Output of a DFT surrogate for known or invented materials (not simulated directly).

Compound  Symmetry  Theory  ε<sub>s</sub>
monoclinic C<sub>10</sub>H<sub>8</sub>Cl<sub>2</sub>N<sub>2</sub>O<sub>2</sub>  No. 9  ML-r2SCAN  4.16
MgHgCd2Se4  P42/m  ML-r2SCAN and r2SCAN+rVV10  9.5
cubic Fr<sub>2</sub>KMoCl<sub>6</sub>  No. 225  ML-r2SCAN+rVV10 and HSE06  5.84
tetragonal AgHoF<sub>4</sub>  No. 88  ML-r2SCAN0  9.8
monoclinic FeRhO<sub>3</sub>  No. 10  ML-r2SCAN+U, with HSE06's ε∞  15.9
Li2Mg2Si5O13  P42nm  ML-r2SCAN  5.21
tetragonal Na<sub>5</sub>Tm<sub>4</sub>Ge<sub>4</sub>O<sub>16</sub>F  No. 82  ML-r2SCAN  12.0
Fe4In2O9  R3  ML-r2SCAN  19.4
monoclinic CuHgFeS<sub>3</sub>  No. 5  ML-r2SCAN and r2SCAN+rVV10  17.9
tetragonal TlInSe<sub>2</sub>  No. 140  ML-r2SCAN and r2SCAN+rVV10  28.6
CsKH10N4  Cm  ML-r2SCAN  6.37
monoclinic BiTaO<sub>4</sub>  No. 4  ML-HSEsol  55.9
monoclinic Ta<sub>4</sub>AlCd<sub>8</sub>In<sub>3</sub>O<sub>24</sub>  No. 4  ML-r2SCAN  29.7
tetragonal SmOI  No. 129  ML-r2SCAN  11.3
KNiVO4  R-3  ML-r2SCAN+U, with HSE06's ε∞  7.5
orthorhombic CsSr<sub>2</sub>Br<sub>5</sub>  No. 71  ML-r2SCAN+rVV10 and HSE06  6.9
rhombohedral Lu<sub>6</sub>IrO<sub>12</sub>  No. 148  ML-r2SCAN  20.4
monoclinic Ag<sub>2</sub>CuAlF<sub>6</sub>  No. 12  ML-r2SCAN and HSE06  8.0
Sn5AsCl14F3  P-1  ML-r2SCAN and r2SCAN+rVV10  11.7
triclinic Li<sub>2</sub>C<sub>6</sub>H<sub>4</sub>O<sub>8</sub>Br<sub>2</sub>·2H<sub>2</sub>O  No. 2  ML-r2SCAN and r2SCAN+rVV10  5.36
tetragonal Ba(O<sub>2</sub>)Cl  No. 115  ML-r2SCAN  9.2
orthorhombic Ga<sub>3</sub>O<sub>3</sub>N  No. 46  ML-r2SCANh  10.4
Mg2Sc2O5  Cmcm  ML-r2SCAN  15.9
monoclinic Y<sub>2</sub>FeAg<sub>2</sub>Sn<sub>2</sub>S<sub>7</sub>  No. 12  ML-r2SCAN  35.3